Estimates, from a fitted model

For each compound: ML-estimated band gap [eV]; ML-estimated volume per atom V₀ [Å³]; ML-estimated enthalpy of formation [eV/atom]; ML-estimated room-temperature thermal conductivity [W/m·K]; ML-estimated tensile modulus [GPa]
Cu1.67Ni0.33O (Pn-3m, No. 224), 2.31 12.26 -0.69 4.60 32.2
Eu2MgMoO6, 1.40 12.21 -3.0 3.76 193
AsSbTeSe2, 0.60 26.8 -0.19 0.70 45.0
NaCe0.8Tb0.2S3, 2.00 23.9 -1.7 1.22 51
Fe0.8835Cu0.0465O, 1.06 10.12 -1.5 4.93 147
RbGaAg8GeS8, 1.74 21.9 -0.41 0.262 34.8
Mg0.8Cd0.2I2, 4.13 35.4 -1.1 0.79 24.0
Ag0.3Sn0.75Ta0.25S2, 1.13 21.9 -0.61 0.83 52
Li0.75Ag0.25AlO2, 5.09 11.30 -2.8 4.14 125
Ga0.94In0.06AgSe2, 1.73 24.5 -0.51 0.83 47.7
Ca3Cu2Cl1.7P0.3O4, 2.94 15.34 -2.4 1.90 83
SrIn3GaTe7, 1.20 33.7 -0.67 0.472 36.7
La2GeS4(TiN2), 1.65 19.62 -1.6 1.55 93
Na2MgPb2S6, 1.84 23.9 -0.8 0.80 39.1
Li0.1Mg0.9Ga0.3Ge1.7As3, 1.24 23.9 -0.28 3.88 70
C0.1Cr0.9N, 0.89 8.80 -0.63 9.9 365